Estimated by a model fitted to DFT

monoclinic HfO2 (P21/c), Cd on Hf's site next to Lu on Hf's site
functional: ML-predicted HSE06
binding energy of the complex for (Cd$_{Hf}$-Lu$_{Hf}$)$^{1+}$ from Cd$_{Hf}^{1+}$ + Lu$_{Hf}^{0}$ (> 0 is attractive): 0.74 eV

monoclinic ZrO2 (P21/c), N on O's site next to interstitial Cr
functional: ML-HSE06
binding energy of the complex for (N$_{O}$-Cr$_{i}$)$^{2+}$ from N$_{O}^{1-}$ + Cr$_{i}^{3+}$ (> 0 is attractive): 1.46 eV